Estimates from a network trained on simulations for known or invented materials (not simulated directly).

Formula	Space group	Theory	Magnetisation [T]
monoclinic IrTe$_2$S$_6$	C2/m	ML-r2SCAN+rVV10	0.019
cubic Ti$_7$WCo$_{16}$Si$_8$	Fm$\bar{3}$m	ML-r²SCAN	0.517
Os2Ni2GeSi	Pmc21	ML-r²SCAN	0.031
orthorhombic Gd$_5$Lu$_3$O$_{12}$	I2$_1$2$_1$2$_1$	ML-r²SCAN	0.214